Calculated results with some random noise added

The Be_Si–H_i center in 4H-SiC [P6_3mc, No. 186] was studied in approximate HSE06, where its acceptor level (−/0) above E_v equals -0.32 eV. Within approximate HSE06, S on O's site next to Y on Hf's site in monoclinic HfO2 [P21/c] (remark: a level of S_O–Y_Hf may be missing) is found to have a transition level (+/3+) above E_v of 1.49 eV.